Rough figures, taken from calculations and perturbed at random.

The table lists the approximate r2SCAN with HSE06 band edges electron barrier for the CoSi/Si(111) contact, with interfacial Pd (remark: this method failed its lab check) as about 0.12 eV.
We consider an interstitial H atom neighboring As substituting for Ge in argutite (GeO₂), for which the approximate DFT-HSE06 transition level above valence band (+2/0) is 2.95 eV.
We consider the tungsten Σ19(116) boundary with B incorporated interstitially at position no. 2, for which the approximate HSE06 (Ansatz, on a learned potential's structure, coarse mesh) segregation energy per defect is about -4.17 eV.
For an interstitial H atom neighboring a vacancy on the O sublattice in cubic In₂O₃, the binding energy (positive if they attract) (Fermi level at mid-gap) expected from approximate DFT-HSE06 is about -0.79 eV.
Question: For Pb incorporated on Ge or Si sites at the boundary between the Ge layer and the underlying Si(110) (0.8 × 10¹⁴ atoms per square centimeter), what is the segregation energy (from the interior of Si) in approximate DFT-r2SCAN? Answer: 0.04 eV.
Within approximate DFT-r2SCAN, the lowest energy found relative to the nearest pair (charge -1, 4.24 Å apart) for Ta substituting for Hf neighboring C substituting for O in ordered Hf₀.₅Zr₀.₅O₂ (Pc, chemically ordered alloy) comes to 0.68 eV.
Going by approximate DFT-r2SCAN, the binding energy (positive if they attract) (F_O(+1) + La_Hf(-1) → F_O–La_Hf(0)) for La substituting for Hf neighboring F substituting for O in monoclinic HfO₂ (P2₁/c) should be 0.60 eV.
Checked the approximate r2SCAN+rVV10 with HSE06 band edges hole barrier from the lower sheet into the upper for an In2Se3-oct/MoTe₂ van der Waals heterostructure (remark: unreliable, as it has next to no gap; this method failed a lab check: barrier for holes) and got about 1.17 eV.
In the case of interstitial H (Hᵢ) diffusion in GaN (singly positive), the migration barrier (within the (0 0 1) plane) from approximate DFT-r2SCAN is 1.16 eV.
For crystalline Hf₃TiN₄/amorphous Al₂O₃ (remark: a learned potential made the glass), approximate DFT-r2SCAN gives the unrelaxed work of separation as about 1.54 J/m².
This section concerns B in place of Ge or Si at the interface of Ge on Si(111) (1.95×10¹⁴ per cm²), whose segregation energy (from the interior of Ge) in approximate DFT-r2SCAN is 0.19 eV.
Evaluating the shift of the electron barrier for In substituting for Si in atomic layer 2 (site 4, coordinated by 1 Ni, 2 Ge and 2 Si) in sample 4 of an amorphous Ni₀.₅₀(Si,Ge)0.50 contact on Si₀.₅Ge₀.₅ with approximate r2SCAN (VASP, relaxed, spin orbit: False) gives about 0.0 eV.
In approximate DFT-r2SCAN, the upper bound on the migration barrier (in all three dimensions) associated with interstitial Ta (Taᵢ) diffusion in orthorhombic YF₃ (Pnma, doubly positive, unpaired electrons: 1) is 1.89 eV.
The value we adopt for the approximate DFT-HSE06 migration barrier (along [0 0 1]) of interstitial La (Laᵢ) diffusion in polar orthorhombic HfO₂ (Pca2₁, triply positive) (remark: In r2SCAN a form with the displaced host atom further from the guest, or the host further rearranged, lies up to 0.3 eV below the lowest compact form; The r2SCAN search in 96 sites also met a path whose top is at only about 2.9 eV) is about 2.95 eV.
